{"compound": "CuMnIrO6", "space_group": "P-1", "method": "ML-r2SCAN+U and HSE06", "static dielectric constant": 22.0}
{"compound": "Ba₃BiBO₃", "space_group": "#194", "method": "ML-r2SCAN+rVV10 and HSE06", "static dielectric constant": 13.8}